Values estimated by a neural network for possibly hypothetical materials:

We ran ML-r²SCAN on a (201) slab of La8PtAg2 (C2/m) and found that its γ_surf is 0.80 J/m².